Estimates, from a fitted model

The room-temperature ML-estimated bandgap of TmAg0.9Cu0.1Te2 comes to 1.17 eV.
Re: ML-estimated Debye θ of HfIr (space group P21)
It's 233 kelvins.
Thanks — so Na3V5O14 has an ML-estimated C_44 of 41.2 GPa, right?
Re: ML-estimated fundamental gap of Ti2SN2 (P63/mmc, no. 194)
It's 1.7 electron volts.
The reference value for the ML-estimated bandgap of PrCr2PS7 is 1.48 eV.
Using Li2Mn0.95Co0.05SiO4? Its ML-estimated fundamental band gap is 5.17 electron volts.
Quick answer: InTe0.6Se0.4 has a room-temperature ML-estimated band gap of 0.67 eV.
Yb3Sc2Fe3O12 shows an ML-estimated band-gap energy of around 2.7 electronvolts.
Product: P4/mbm Tm26Al9Ru8
ML-estimated c-axis lattice constant: 5.89 Å
Subject: TiHgSe0.9S2.1 (R-3, no. 148) ML-estimated band gap
Hi, the value is 0.67 electronvolts.
Property summary for K0.98Te0.02Sb2: ML-estimated band gap, 0.68 eV.
The ML-estimated thermal conductivity k of CrN2 has a value of 0.54 W/(cm K).
The ML-estimated enthalpy of formation from the elements of Ga3Pd2, for what it's worth, is -0.71 eV atom⁻¹.
Figure 3. Structure of Ta0.28V0.72C, whose ML-estimated microhardness is 32.1 gigapascals.
Short answer: ML-estimated band gap of Ag8Rb4S11Sb2 is 1.7 eV.
The room-temperature ML-estimated enthalpy of formation of In0.242Sn0.968Pd2 is -0.66 eV/at..